Within ML-r²SCAN+rVV10, melt-quenched amorphous B0.61Ti0.23Si0.13W0.03O1.73 (remark: a learned potential made the glass) is found to have a mass density ρm of 2.5 g/cm^3.